Estimates for ideal, clean interfaces

## Cd(0001)/Sn-terminated Ti2SnC(0001) interface
ML-predicted r2SCAN+rVV10 results
remark: this method has passed no lab check, and failed one on pairs that react
work of separation: 1.18 J/m²

## bcc W(110) deposited on Ni3Sn4(100)
ML-predicted r2SCAN+rVV10 results
work of separation: 3.54 J/m²